Estimates only: a machine-learned model predicted what each named method would give, and no value below is a calculation or measurement. Some random noise has been added.

Applied to platinum(001)/baddeleyite-type hafnium oxide ($\bar{1}$11) with 3.1e14 atoms/cm² of F between film and substrate (remark: not checked against measurements), estimated r2SCAN gives the interfacial work of separation (both surfaces relaxed, impurity retained by the one that binds it more strongly) as about 1.0 J/m^2.
Density functional theory with estimated r2SCAN+rVV10 puts the work of separation (relaxed separated slabs minus the joined interface, per unit area, with the impurity on its preferred side) for the ruthenium(0001)/B-terminated vanadium diboride (0001) stack with C impurities at 9.3e14 cm⁻² between the layers (remark: this method has passed no lab check, and failed one on pairs that react) at 4.0 J/m^2.
Going by estimated r2SCAN, the interfacial work of separation for the cadmium(0001)/B-terminated hafnium diboride (0001) interface with H at 3.9 atoms per nm² (remark: not checked against measurements) should be 0.78 J/m^2.
The relaxed work of separation (cost per unit area of detaching the film, with the impurity on the more favourable face) for the copper(111)/corundum-type alumina(11$\bar{2}$0) boundary decorated with 7.5e14 H atoms per square centimetre (remark: this method failed a lab check: a work of adhesion's change between two substrates), according to estimated r2SCAN+rVV10, is 1.1 J/m^2.
Here the relaxed separation work (lower of the values for leaving the impurity on the film or on the substrate) for sodium fluoride (001) coated with iridium(001), with F at 9.6 atoms per nm² at the boundary (remark: this method failed a lab check: a work of adhesion's change between two substrates) is given by estimated r2SCAN+rVV10 as 0.4 J/m^2.
Evaluating the work of separation (relaxed separated slabs minus the joined interface, per unit area, with the impurity on its preferred side) for a layer of tantalum(110) on a substrate of baddeleyite-type hafnium oxide ($\bar{1}$11) with Cr impurities at 4.6e14 cm⁻² sandwiched between them (remark: this method failed a lab check: a work of adhesion's change between two substrates) with estimated r2SCAN+rVV10 gives 1.56 J/m^2.
[estimated r2SCAN+rVV10] The relaxed work of adhesion for copper(111) deposited over 3.9 atoms of B per square nanometre on rutile-type titanium dioxide (110) (remark: this method failed a lab check: a work of adhesion's change between two substrates) is about 1.4 J/m^2.
For an interface holding 0.82 ML of O between palladium(111) and polar orthorhombic hafnia-type zirconia(110) (remark: not checked against measurements), the estimated r2SCAN relaxed film-substrate work of separation is 0.7 J/m^2.
Within estimated r2SCAN, the interfacial work of separation (both surfaces relaxed, impurity retained by the one that binds it more strongly) for the interface between titanium aluminide (101) and Al-terminated vanadium aluminum carbide (0001) containing H at a dose of 3.0e14 cm^-2 (remark: not checked against measurements) comes to 2.38 J/m^2.
In this work, the relaxed adhesion energy (work per area to split the interface, minimized over which surface keeps the impurity) for disilicon dinitride oxide (110) coated with palladium(111), with B impurities at 7.9e14 cm⁻² at the boundary (remark: this method failed its lab check) at the estimated r2SCAN+rVV10 level is 2.1 J/m^2.
For the zinc(0001)/Ti-terminated pentatitanium trisilicide (10$\bar{1}$1) boundary decorated with N at 13.9 atoms per nm² (remark: this method has passed no lab check, and failed one on pairs that react), the relaxed work of separation (impurity left on the energetically preferred surface) at the estimated r2SCAN+rVV10 level of theory is about 0.61 J/m^2.
System: an overlayer of tin(100) on vanadium carbide (001) with 10.4 atoms of F per square nanometre at the buried interface (remark: not checked against measurements); functional: estimated r2SCAN; relaxed interfacial work of separation: 0.4 J/m^2.
Here the interfacial work of separation (both surfaces relaxed, impurity retained by the one that binds it more strongly) for potassium(110) on C-terminated ditungsten carbide (110) with 14.2 atoms/nm² of H trapped beneath the film (remark: this method has passed no lab check, and failed one on pairs that react) is given by estimated r2SCAN+rVV10 as 1.6 J/m^2.
The relaxed adhesion energy (work per area to split the interface, minimized over which surface keeps the impurity) for ruthenium(0001) on tantalum monoboride (111) with 11.5 atoms/nm² of S between them (remark: not checked against measurements), according to estimated r2SCAN, is 1.7 J/m^2.
